Estimated by a model fitted to DFT

| Compound | Theory | Remark | Work of separation [J/m²] |
|---|---|---|---|
| Fm-3m HfN(100) on C2/m CuNbO3(021) | surrogate r2SCAN+rVV10 | this method failed a lab check: work of separation | 2.1 |
| orthorhombic SrNbO3(010)/cubic HfIr3(100) | surrogate r2SCAN+rVV10 | - | 4 |
| orthorhombic HfSi2(021)/cubic TmAu(110) | surrogate r2SCAN+rVV10 | - | 2.5 |
| cubic NdZn(100)/orthorhombic HfSi(210) | surrogate r2SCAN+rVV10 | - | 2.5 |
| cubic HfRu(110)/tetragonal WB(112) | surrogate r2SCAN+rVV10 | - | 4.5 |
| Fddd TiSi2(001) on P4/mmm TiAl(101) | surrogate r2SCAN+rVV10 | - | 3.9 |
| hexagonal Ti3AlC2(0001)/orthorhombic HfTe5(010) | surrogate r2SCAN+rVV10 | - | 2.2 |
| monoclinic NbSe3(10-1)/orthorhombic CsS(101) | surrogate r2SCAN+rVV10 | this method failed a lab check: work of separation | 0.3 |